Machine-learning estimates, not calculations

Calculations on one H atom in an interstitial position immediately neighbouring an extra Zn atom between lattice sites in wurtzite ZnO with estimated HSE06 yield a binding energy (positive if they attract) (Fermi level at the valence band's top) of -0.88 eV.
With estimated HSE06, we obtain for a complex of one Zr atom in place of a host Ga atom and Se occupying one P site at nearest-neighbour separation in zinc-blende GaP a binding energy of the +1 complex of 0.26 eV.
With surrogate HSE06, we obtain for the nearest-neighbour configuration of Li at a site normally held by Ge and F at an interstitial site in Ge-I a pair binding energy for a Fermi level at the valence band's top of 1.68 eV.
With surrogate HSE06, we obtain for P at a Zn site next to substitutional Sn on the Ga sublattice in crystalline InGaZnO4, with Ga and Zn ordered in rows a defect-pair binding energy for P_Zn(+1) + Sn_Ga(+1) → P_Zn–Sn_Ga(+2) of -0.15 eV.
With estimated HSE06, we obtain for Zr substituting for Al directly beside Mo on the Al sublattice in corundum (Al2O3) a complex binding energy with E_F at the valence band's top of -1.2 eV.
With estimated HSE06, we obtain for a nearest-neighbor pair of a scandium atom occupying a silicon site and scandium at a silicon site in Si-I (remark: shallow levels aren't counted) a +1/0 ionization level above the VBM of 0.17 eV.
With ML-estimated HSE06, we obtain for interstitial Co next to interstitial F in 4H-SiC a binding energy (positive if they attract) (between neutral defects) of 3.47 eV.
With surrogate HSE06, we obtain for interstitial beryllium diffusion in ZrO2 [P42/nmc] (tetragonal, charge +2) a hopping barrier for long-range diffusion of 1.13 eV.
With ML-estimated HSE06, we obtain for the nearest-neighbour configuration of the Ga_Sb substitutional defect and Ag at a site normally held by Ga in zinc-blende GaSb [F-43m] (remark: shallow levels aren't counted) a thermodynamic charge transition level (-1/-2) from the valence band of 0.34 eV.
With surrogate HSE06, we obtain for N substituting for Ga with an interstitial Na atom as its nearest neighbour in alpha-GaN a neutral complex dissociation energy of 2.07 eV.
With surrogate r2SCAN, we obtain for C_Ni with a neighbouring V_Ni in fcc Ni a migration barrier of 1.24 eV.
Calculations on Cl on As's site next to Si on Al's site in zinc-blende AlAs with surrogate HSE06 yield an equilibrium binding energy at the valence band's top of -0.94 eV.